Estimates for ideal, clean interfaces

[ML-r2SCAN+rVV10] fcc Cu(111)/cubic LaSe(100) interface: work of separation = 1.7 J/m2
[ML-r2SCAN+rVV10] I4/mmm ZrAl3(001) on Pm-3m KMgF3(100) (remark: this method failed a lab check: work of separation): work of separation = 0.7 J/m2
[ML-r2SCAN+rVV10] cubic RhSi(110)/body-centered cubic Nb(110) interface: work of separation = 4.1 J/m2
[ML-r2SCAN+rVV10] Co(0001) on Al-ended Nb2AlC(0001) (211 MAX structure) (remark: this method has passed no lab check, and failed one on pairs that react): work of separation = 4 J/m2